compound	space group	theory	maximum Drude plasma frequency [eV]
Hf-Ir-Ga compound HfIr6Ga5	#71	ML-r2SCAN meta-GGA	6.60
titanium aluminum germanide Ti2Al3Ge	#38	ML-r2SCAN meta-GGA	3.68
Li-Pd-Pt-Au compound Li2Pd9Pt12Au14	#119	ML-r2SCAN meta-GGA	4.53
Y-Zn compound Y2Zn17	#166	ML-r2SCAN meta-GGA	4.53
SrMn4ZnGa2Pd5	#166	ML-r2SCAN meta-GGA	3.60
Fe-Ir-In compound Fe2Ir9In	#123	ML-r2SCAN meta-GGA	3.72
UW6S8	R-3	ML-r2SCAN meta-GGA	1.56
Zn8Ga8Cu7Pd8Rh	#12	ML-r2SCAN meta-GGA	6.76
magnesium gallium germanide Mg2Ga4Ge	#139	ML-r2SCAN meta-GGA	5.37
La-Zn-Sn-Rh compound La3Zn2Sn9Rh4	#1	ML-r2SCAN meta-GGA	3.55
La-Mg-Rh-Ga compound La2MgRh3Ga4	#115	ML-r2SCAN meta-GGA	4.47
SrMoMnSb2	Fmm2	ML-r2SCAN meta-GGA	2.70
Ba-Pt-Au compound BaPtAu11	#12	ML-r2SCAN meta-GGA	5.01
titanium tin oxide Ti4SnO2	#166	ML-r2SCAN meta-GGA	3.22
strontium cobalt germanide Sr2CoGe	#160	ML-r2SCAN+rVV10	3.31
La-Pd-Rh compound LaPd3Rh2	#191	ML-r2SCAN meta-GGA	5.08
MgCo7Sb2	I4/mmm	ML-r2SCAN meta-GGA	4.47
strontium tantalum oxide Sr4Ta3O10	#139	ML-r2SCAN meta-GGA	4.30
Sr2MgZn7	P-4m2	ML-r2SCAN meta-GGA	6.16
magnesium tin carbide Mg4Sn2C	#139	ML-r2SCAN meta-GGA	5.17
zirconium gadolinium antimonide Zr2GdSb4	#115	ML-r2SCAN+rVV10	4.05
Zr3B2N2	#194	ML-r2SCAN meta-GGA	4.01
IrRh3Ga8	P312	ML-r2SCAN meta-GGA	4.21
SbCoSe2	#166	ML-r2SCAN meta-GGA	5.51
plutonium molybdenum boride PuMoB4	#55	ML-r2SCAN meta-GGA	1.39
ordered Hf2Te2.5Se0.5	#12	ML-r2SCAN+rVV10	3.78
ordered Ta0.5Nb2.5C2	#12	ML-r2SCAN meta-GGA	3.43
Mg17V7In11AgOs	#8	ML-r2SCAN meta-GGA	2.37
lanthanum aluminum zinc germanide La5Al4Zn6Ge15	#162	ML-r2SCAN meta-GGA	3.54
Sr-Co-Zn compound Sr2CoZn	#11	ML-r2SCAN meta-GGA	2.60
neodymium manganese silicide NdMnSi2	#63	ML-r2SCAN meta-GGA	2.18
Ba2Zn4Ga	P21/m	ML-r2SCAN meta-GGA	3.28